However they are worded, all statements below give machine-learned estimates of the named method's results, not calculations or measurements. Some random noise has been added.

For a system consisting of an extra Pt atom between lattice sites with As on the O sublattice as its nearest neighbour in rutile SnO2, the ML-predicted HSE06 neutral binding energy (referenced to the two isolated neutral defects, positive if pairing is favoured) is 3.30 eV.
According to ML-predicted r2SCAN, the dopant segregation energy for an interstitial Cr atom at the Si(001) face beneath a layer of Mo2B (relaxed from COD 1511240) (remark: an idealized interface) equals -2.22 eV.
For reference, the ML-predicted r2SCAN+rVV10 work of separation (relaxed, with the impurity staying on whichever surface gives the lower energy) for the Mo(110)/Hf-ended orthorhombic perovskite-type SrHfO3(101) junction incorporating C at a coverage of 0.22 ML (remark: this method failed a lab check: a work of adhesion's change between two substrates) is 1.70 J/m2.
Within ML-predicted HSE06, the defect-pair binding energy for interstitial Fe trapped at the Sb vacancy in GaSb (F-43m) (remark: all defects neutral) comes to 2.88 eV.
ML-predicted r2SCAN+rVV10 | Ru(0001) on rock salt-type NbC(001) with 10.0 atoms/nm² of F trapped beneath the film (remark: this method has passed no lab check, and failed one on pairs that react) | work of separation (relaxed, with the impurity staying on whichever surface gives the lower energy) | 1.45 J/m2
Question: For NiAl(110) in contact with ε-TaN-type TaN(11-20) across an interface containing Cl at a dose of 9.6e14 cm^-2 (remark: not checked against measurements), what is the work of separation after relaxation in ML-predicted r2SCAN? Answer: 0.0 J/m².
Modelling the In-on-Ge substitution sitting between the Hf2Si film and the Ge(001) surface (remark: an idealized interface) with ML-predicted r2SCAN, one finds that the minimum segregation energy (interface minus semiconductor interior, at the most favourable site) is about -1.3 eV.
In the case of Sn on a host lattice site at the buried interface of amorphous Sc0.6La0.4O1.5-covered Si(001) (remark: an idealized interface; a learned potential made the glass), the segregation energy (best interface site versus semiconductor bulk, negative values favour pile-up) from ML-predicted r2SCAN is -0.2 eV.
With exchange and correlation described by ML-predicted r2SCAN, the segregation energy (final minus initial energy as the dopant leaves the semiconductor interior for the best interface site) for an interface between NbB2 (AlB2 type) and Si(110) containing vanadium at an interstitial site (remark: an idealized interface) is about -2.2 eV.
